Estimates, from a fitted model

For each compound: ML-estimated bulk modulus [GPa]; ML-estimated melting point [K]; ML-estimated formation energy [eV per atom]
KBeF3: 26.8 799 -3.42
Bi2 Mn4 Se4 Te3: 37.3 1169 -0.51
Nb2 Ni6 Si1: 214 1706 -0.43
Ga2 S1 Te1: 39.5 1067 -0.72
Co2 Na2 O5 Si1: 83 1419 -2.11
Cu3 Li1 O6 Rh2: 136 1447 -1.01
C1 Cd14: 50 589 0.12
In1 O2 Rb1: 97 1717 -1.82
cerium monocarbide: 88 2133 -0.47
Ne2Co3: 106 777 -0.21
CaKF3: 50 1409 -3.74
P1 Pd1: 136 1154 -0.49
Mn2N (P63/mmc): 146 1561 -0.38
O7 Pr2 Sr1 Tb2: 130 2300 -3.67
As1 Co1 Cr1 Fe1 (Im-3m, #229): 174 1379 -0.20
Fe1 H6 Mn2: 79 1062 -0.12
Ti5Te8: 46.6 1449 -0.85
As12 Fe4 W1: 132 1326 -0.22
Si4W: 183 1893 -0.22
chromium dinitride: 332 1895 -0.38
Ca1 Mg2 P2: 58 1801 -1.12
As3 K1 (I4/mcm, #140): 14.3 740 -0.26
Sn1 Ta1 Te1: 72 1492 -0.25
Sr2CoPd2: 55 1067 -0.37
I3 K1 (Pnma, #62): 7.4 511 -0.84
Ba6 O2 S22 V9: 44.6 1418 -1.57
Cu1 I1 O4: 49.2 800 -0.47
S1 W2: 170 2124 -0.30
Mn0.75Fe0.25F2 (P4_2/mnm, #136): 95 1301 -2.83
Co5 Ti1: 185 1544 -0.18
Sn(Mo3Se4)2: 59 1366 -0.55
NbO0.16Si1.84: 189 2054 -0.68